Surrogate-model predictions

Calculations on hafnium interstitial migration in rhombohedral LAO [R-3c, #167] (rhombohedral, q=+4) with ML-HSE06 yield a migration barrier of 2.84 eV.
With ML-estimated HSE06, we obtain for the nickel–scandium complex (Ni_Ga–Sc_Ga) in α-gallium nitride a binding energy (positive if they attract) (Ni_Ga(-1) + Sc_Ga(0) → Ni_Ga–Sc_Ga(-1)) of 0 eV.
Calculations on the iron–oxygen complex (Fe_Y–O_i) in cubic yttria with ML-predicted HSE06 yield a binding energy (positive if they attract) (Fermi level at mid-gap) of 0.35 eV.
With ML-estimated HSE06, we obtain for the complex formed by calcium at the tin position and a vanadium interstitial defect in rutile tin dioxide (remark: shallow levels aren't counted) a transition level above valence band (+2/+1) of 0.25 eV.
With ML-estimated r2SCAN, we obtain for tungsten interstitial migration in cubic indium phosphide [F-43m, #216] (zinc-blende, q=+3) a migration barrier of 1.7 eV.
With ML-predicted HSE06, we obtain for Ge on Zr's site next to P on Zr's site in monoclinic ZrO2 [P21/c] (remark: shallow levels aren't counted) a transition level above valence band (-1/-3) of 4.46 eV.
Calculations on the sodium–cobalt complex (Na_Al–Co_i) in wurtzite aluminum nitride [P63mc, #186] with ML-estimated HSE06 (remark: shallow levels aren't counted) yield a transition level above valence band (+1/0) of 1.42 eV.
Calculations on In on Mo's site next to Na on Mo's site in 2H-MoS2 [P63/mmc] with ML-HSE06 yield a binding energy (positive if they attract) (In_Mo(-2) + Na_Mo(-1) → In_Mo–Na_Mo(-3)) of 0.03 eV.
Calculations on the tin–lithium complex (Sn_Ga–Li_i) in β-gallium(III) oxide with ML-predicted HSE06 yield a binding energy (positive if they attract) (Fermi level at mid-gap) of -0.39 eV.
Calculations on ruthenium interstitial migration in cubic silicon [Fd-3m, #227] (diamond-cubic, q=+2) with estimated r2SCAN yield a migration barrier of 1.21 eV.
Calculations on vacancy-mediated zirconium diffusion on the platinum sublattice in cubic platinum [Fm-3m, #225] (fcc) with estimated r2SCAN yield a migration barrier of 1.59 eV.
With ML-HSE06, we obtain for the complex formed by barium at the indium position and a vanadium interstitial defect in CuAu-type InGaAs2 (modeled as an ordered alloy) a binding energy (positive if they attract) (Ba_In(-1) + vanadium_i(+1) → Ba_In–vanadium_i(0)) of 0.66 eV.
Calculations on the magnesium–vacancy complex (Mg_Ga–V_Ga) in 3C-gallium phosphide with ML-HSE06 yield a binding energy (positive if they attract) (Mg_Ga(-1) + v_Ga(-2) → Mg_Ga–v_Ga(-3)) of -0.37 eV.
Calculations on titanium interstitial migration in monoclinic IGZO [P2/m, #10] (ordered crystalline, q=+2) with surrogate r2SCAN yield a migration barrier of 1.19 eV.
With estimated r2SCAN, we obtain for iron interstitial migration in cubic gallium arsenide [F-43m, #216] (zinc-blende, q=+3) a migration barrier of 0.86 eV.
Calculations on the manganese–scandium complex (Mn_Hf–Sc_Hf) in ferroelectric orthorhombic hafnia with ML-HSE06 (remark: shallow levels aren't counted) yield a transition level below conduction band (+1/0) of 5.19 eV.